Surrogate-model predictions

With estimated r²SCAN+rVV10, we obtain for bcc V (110) with a cubic LaPd3 (110) overlayer a work of interfacial separation of 4.16 J/m².

Calculations on cubic CdF2 (111) with a hexagonal Zr5Si3 (0001) overlayer with estimated r²SCAN+rVV10 (remark: this method failed a lab check: work of separation) yield a work of interfacial separation of 2.14 J/m².

Calculations on orthorhombic V6Si5 (011) with a cubic RuAl (111) overlayer with estimated r²SCAN+rVV10 yield a work of interfacial separation of 5.19 J/m².

With estimated r²SCAN+rVV10, we obtain for RuAl(110) on HfN(110) (rock salt structure) (remark: this method has passed no lab check, and failed one on pairs that react) a work of separation (WoS) of 3.75 J/m².

Calculations on the Rh (001)/Na2O (111) interface with estimated r²SCAN+rVV10 (remark: this method failed a lab check: a work of adhesion's change between two substrates) yield a work of separation (WoS) of 0.78 J/m².

Calculations on C15 YPt2 (100) with an orthorhombic IrGe (011) overlayer with estimated r²SCAN+rVV10 yield a work of interfacial separation of 3.29 J/m².

With estimated r²SCAN+rVV10, we obtain for orthorhombic ScSi (001) with a monoclinic Nb6C5 (110) overlayer a work of interfacial separation of 2.62 J/m².

Calculations on P63/mmc Er(0001) on P3121 BeF2(10-11) with estimated r²SCAN+rVV10 (remark: this method failed a lab check: work of separation) yield a work of interfacial separation of 1.3 J/m².

With estimated r²SCAN+rVV10, we obtain for cubic RuAl (111) with a hexagonal TaSi2 (0001) overlayer a work of interfacial separation of 5.26 J/m².

Calculations on NaTl-type LiGa (100) with a fcc Al (111) overlayer with estimated r²SCAN+rVV10 yield a work of interfacial separation of 1.38 J/m².

Calculations on hexagonal PtSn (10-10) with a bcc Cr (111) overlayer with estimated r²SCAN+rVV10 yield a work of interfacial separation of 3.23 J/m².

With estimated r²SCAN+rVV10, we obtain for cubic SrPd2 (100) with a tetragonal TiAl3 (001) overlayer a work of interfacial separation of 3.49 J/m².

With estimated r²SCAN+rVV10, we obtain for tetragonal LaCuOSe (101) with a fcc Au (100) overlayer (remark: this method failed a lab check: work of separation) a work of interfacial separation of 1.05 J/m².

Calculations on orthorhombic BaCu2Se2 (001) with a bcc Nb (110) overlayer with estimated r²SCAN+rVV10 (remark: this method failed a lab check: work of separation) yield a work of interfacial separation of 2.84 J/m².

Calculations on orthorhombic Cr3C2 (001) with a hexagonal YB2 (11-20) overlayer with estimated r²SCAN+rVV10 yield a work of interfacial separation of 4.31 J/m².

With estimated r²SCAN+rVV10, we obtain for Pmmn Ag3Sn(100) on R-3m SrZrN2(10-14) (remark: this method failed a lab check: work of separation) a work of interfacial separation of 0.97 J/m².